Estimated by a model fitted to DFT

film of tetragonal MnAl(001) on monoclinic Y$_2$Si$_2$O$_7$(110) by ML-r2SCAN+rVV10 (remark: this method failed a lab check: work of separation) → work of separation W$_{sep}$ 1.23 J m⁻²
film of orthorhombic PdSe$_2$(001) on cubic LiBr(100) by ML-r2SCAN+rVV10 → work of separation W$_{sep}$ 0.22 J m⁻²
film of cubic SmRh(111) on cubic CaF$_2$(111) by ML-r2SCAN+rVV10 (remark: this method failed a lab check: work of separation) → work of separation W$_{sep}$ 0.77 J m⁻²
film of cubic ScPt(111) on cubic ZnSe(110) by ML-r2SCAN+rVV10 (remark: this method failed a lab check: work of separation) → work of separation W$_{sep}$ 1.4 J m⁻²
Pd(001)/V-terminated V$_3$Si(111) stack by ML-r2SCAN+rVV10 (remark: this method has passed no lab check, and failed one on pairs that react) → work of separation W$_{sep}$ 4.68 J m⁻²
film of tetragonal TiAl(001) on cubic V$_3$Si(110) by ML-r2SCAN+rVV10 → work of separation W$_{sep}$ 4.43 J m⁻²
film of cubic Al(111) on orthorhombic Ni$_2$Si(001) by ML-r2SCAN+rVV10 → work of separation W$_{sep}$ 3.25 J m⁻²
Fd-3m Bi2Ir2O7(100) on Cmcm Nb2B3(010) by ML-r2SCAN+rVV10 → work of separation W$_{sep}$ 4.11 J m⁻²
film of cubic LaMg(100) on rhombohedral Bi$_2$Te$_3$(0001) by ML-r2SCAN+rVV10 (remark: this method failed a lab check: work of separation) → work of separation W$_{sep}$ 2.18 J m⁻²
Zr(0001)/LaB$_6$(111) stack by ML-r2SCAN+rVV10 (remark: this method has passed no lab check, and failed one on pairs that react) → work of separation W$_{sep}$ 3.04 J m⁻²
film of trigonal PtSe$_2$(0001) on hexagonal WS$_2$(0001) by ML-r2SCAN+rVV10 (remark: this method failed a lab check: work of separation) → work of separation W$_{sep}$ 0.31 J m⁻²
film of cubic Al(100) on tetragonal CuInSe$_2$(110) by ML-r2SCAN+rVV10 (remark: this method failed a lab check: work of separation) → work of separation W$_{sep}$ 0.85 J m⁻²